Estimates from a network trained on simulations for real and hypothetical materials (not calculations):

| Compound | Symmetry | Functional | Vibrational free energy (50 K) [meV/atom] |
|---|---|---|---|
| BiAsTeSe2 | R3m, No. 160 | ML-r2SCAN+rVV10 | 17.9 |
| NaZnPO4 (sodium zinc phosphate) | P2_1/c, No. 14 | ML-r2SCAN+U | 81.0 |
| In2BaSiS6 | P1, No. 1 | ML-DFT (r2SCAN) | 38.6 |
| TmNaSe2 | R-3m, No. 166 | ML-DFT (r2SCAN) | 23.6 |
| Ba5Te2Se10 | C222_1, No. 20 | ML-DFT (r2SCAN) | 17.6 |
| AlGeN2 | Pna2_1, No. 33 | ML-DFT (r2SCAN) | 86.0 |
| GaRh2MnF8 | P2/m, No. 10 | ML-DFT (r2SCAN) | 50.6 |
| RbNaMnO2 | C2/m | ML-r2SCAN+U | 42.9 |
| VLiF5 | C2/c, No. 15 | ML-r2SCAN+U | 58.4 |
| V4ZnAgSe8 | F-43m, No. 216 | ML-DFT (r2SCAN) | 30.4 |
| La3Al5O12 | C2/c | ML-DFT (r2SCAN) | 75.7 |
| Nb3SrO8 | Cm, No. 8 | ML-DFT (r2SCAN) | 63.1 |
| Ca2CdSe3 | Cc, No. 9 | ML-DFT (r2SCAN) | 24.3 |
| AgNi2Se4 | C2/m, No. 12 | ML-DFT (r2SCAN) | 25.5 |
| Cr3KS5 | C2/m, No. 12 | ML-DFT (r2SCAN) | 43.4 |
| GaAlSbAs | I2_12_12_1, No. 24 | ML-r2SCAN+rVV10 | 34.7 |
| Ho3Sc2Si5Ni5 | Pnma, No. 62 | ML-DFT (r2SCAN) | 38.3 |
| AlPt2Sc | P-4c2, No. 116 | ML-DFT (r2SCAN) | 30.2 |
| Hg(NH2)Br | P21/m | ML-r2SCAN+rVV10 | 152.3 |
| In6Zn3La5SbSe20 | I-4, No. 82 | ML-r2SCAN+rVV10 | 21.8 |
| ZnSeO4 (zinc selenate) | Cmcm, No. 63 | ML-DFT (r2SCAN) | 72.5 |
| CaAgIrF6 | P-31c | ML-DFT (r2SCAN) | 46.3 |
| Mg3N2 | Ia-3 | ML-DFT (r2SCAN) | 72.8 |
| Cd2MgSe3 | Imm2, No. 44 | ML-DFT (r2SCAN) | 25.6 |